According to ML-r2SCAN with HSE06 band edges, TiPt8/In2AsP(001) (remark: this method failed a lab check) has an n-type SBH of 0.1 eV.
At the ML-r2SCAN with HSE06 band edges level, La3Se4/H-terminated diamond(001) (remark: this method failed a lab check) shows an n-type SBH of 4.4 eV.
At the ML-r2SCAN with HSE06 band edges level, Hf5Ga3/InP(001) (remark: this method failed a lab check) shows an n-type SBH of 0.3 eV.
At the ML-r2SCAN with HSE06 band edges level, Pd2Ge/4H-SiC(000-1) (remark: this method failed a lab check) shows an n-type SBH of 1.1 eV.
At the ML-r2SCAN with HSE06 band edges level, MgPd/ZnO(0001) (remark: this method failed a lab check) shows an n-type SBH of -0.3 eV.
At the ML-r2SCAN with HSE06 band edges level, YCu2/Si(110), with Li segregated at the interface (remark: this method failed a lab check) shows an n-type SBH of 0.4 eV.
According to ML-r2SCAN with HSE06 band edges, YTe/Ge(001) (remark: this method failed a lab check) has an n-type SBH of 0.4 eV.
At the ML-r2SCAN with HSE06 band edges level, Pt3Sn on Ge(110) (remark: this method failed a lab check) shows an n-type SBH of 0.6 eV.